Output of a DFT surrogate for known or invented materials (not calculations).

Q: What does ML-r2SCAN with HSE06 band edges give for Mg on Al's site in AgCuAl2S4 (I-42m) (remark: further charges may be stable)?
A: The (0/−) acceptor level above the valence band is 0.29 eV.

Q: What does ML-r2SCAN with HSE06 band edges give for N<sub>O</sub> in β-barium orthotitanate (remark: further charges may be stable)?
A: The (0/−) acceptor level above the valence band is 2.54 eV.

Q: What does ML-r2SCAN+rVV10 with HSE06 band edges give for N on S's site in Cu2WS4 (I-42m) (remark: further charges may be stable)?
A: The (0/−) acceptor level above the valence band is 0.92 eV.

Q: What does ML-r2SCAN with HSE06 band edges give for N<sub>O</sub> in strontium sulfate (Pnma) (remark: further charges may be stable)?
A: The (0/−) acceptor level above the valence band is 2.73 eV.

Task: estimate the ML-r2SCAN with HSE06 band edges result for Mn<sub>Sc</sub> in SrSc<sub>2</sub>(SeO<sub>3</sub>)<sub>4</sub> (P-1) (remark: further charges may be stable).
Answer: (0/−) acceptor level above the valence band 2.77 eV

Task: estimate the ML-HSE06 result for Li on Cd's site in Cd3BeS4 (P-43m) (remark: further charges may be stable).
Answer: (0/−) acceptor level above the valence band 0.38 eV

Task: estimate the ML-r2SCAN+rVV10 with HSE06 band edges result for Li on Zn's site in HgZn2Te3 (R3c) (remark: further charges may be stable).
Answer: (0/−) acceptor level above the valence band 0.03 eV

Q: What does ML-r2SCAN with HSE06 band edges give for V<sub>O</sub> in GdY<sub>2</sub>Ga<sub>3</sub>O<sub>9</sub> (Cmcm) (remark: further charges may be stable)?
A: The (0/−) acceptor level above the valence band is 5.01 eV.

Task: estimate the ML-r2SCAN with HSE06 band edges result for Ge<sub>P</sub> in Na<sub>3</sub>BP<sub>2</sub> (P2<sub>1</sub>/c) (remark: further charges may be stable).
Answer: (0/−) acceptor level above the valence band 1.15 eV

Q: What does ML-DD-RSH-CAM give for As on Se's site in AlZnCdAgSe4 (Pmm2) (remark: further charges may be stable)?
A: The (0/−) acceptor level above the valence band is 1.10 eV.

Task: estimate the ML-DD-RSH-CAM result for N<sub>Se</sub> in BaCu<sub>2</sub>GeSe<sub>4</sub> (P3<sub>1</sub>21) (remark: further charges may be stable).
Answer: (0/−) acceptor level above the valence band 0.93 eV

Q: What does ML-r2SCAN+rVV10 with HSE06 band edges give for interstitial As in CsSnAs (P63mc) (remark: further charges may be stable)?
A: The (0/−) acceptor level above the valence band is 0.28 eV.

Q: What does ML-HSE06 give for K<sub>Sr</sub> in Sr<sub>2</sub>In<sub>2</sub>O<sub>5</sub> (Ima2) (remark: further charges may be stable)?
A: The (0/−) acceptor level above the valence band is 0.08 eV.

Task: estimate the ML-r2SCAN+rVV10 with HSE06 band edges result for Zn<sub>La</sub> in LaYSb<sub>2</sub>Se<sub>6</sub> (P2/c) (remark: further charges may be stable).
Answer: (0/−) acceptor level above the valence band 0.02 eV

Q: What does ML-DD-RSH-CAM give for Si<sub>B</sub> in BaAl<sub>2</sub>O(BO<sub>3</sub>)<sub>2</sub> (R32) (remark: further charges may be stable)?
A: The (0/−) acceptor level above the valence band is 6.91 eV.

Q: What does ML-HSE06 give for Sb<sub>Te</sub> in Mn<sub>2</sub>HgBiTe<sub>2</sub>S<sub>2</sub> (I222) (remark: further charges may be stable)?
A: The (0/−) acceptor level above the valence band is 0.34 eV.

Task: estimate the ML-r2SCAN with HSE06 band edges result for Na vacancy in Na4Mn5O12 (C2/c) (remark: further charges may be stable).
Answer: (0/−) acceptor level above the valence band 0.96 eV

Q: What does ML-r2SCAN with HSE06 band edges give for N<sub>Mg</sub> in MgB<sub>4</sub>N<sub>4</sub> (P2) (remark: further charges may be stable)?
A: The (0/−) acceptor level above the valence band is 0.89 eV.

Q: What does ML-r2SCAN with HSE06 band edges give for Ta<sub>Sr</sub> in Sr<sub>2</sub>Ta<sub>3</sub>VGe<sub>2</sub>S<sub>8</sub> (P3<sub>2</sub>21) (remark: further charges may be stable)?
A: The (0/−) acceptor level above the valence band is 0.87 eV.

Task: estimate the ML-DD-RSH-CAM result for V<sub>S</sub> in ordered AgAlSe<sub>1.5</sub>S<sub>0.5</sub> (C2) (remark: further charges may be stable).
Answer: (0/−) acceptor level above the valence band 2.67 eV

Q: What does ML-r2SCAN with HSE06 band edges give for Al on Zr's site in CaY2ZrO6 (R3) (remark: further charges may be stable)?
A: The (0/−) acceptor level above the valence band is 1.53 eV.

Q: What does ML-r2SCAN with HSE06 band edges give for S<sub>i</sub> in ordered Mg<sub>0.8</sub>Cd<sub>0.2</sub>S (I-4m2) (remark: further charges may be stable)?
A: The (0/−) acceptor level above the valence band is 2.90 eV.

Task: estimate the ML-HSE06 result for V<sub>H</sub> in CsRbAuH<sub>3</sub> (P321) (remark: further charges may be stable).
Answer: (0/−) acceptor level above the valence band 2.56 eV

Task: estimate the ML-HSE06 result for Nb<sub>P</sub> in cadmium germanium phosphide (I-42d) (remark: further charges may be stable).
Answer: (0/−) acceptor level above the valence band 1.13 eV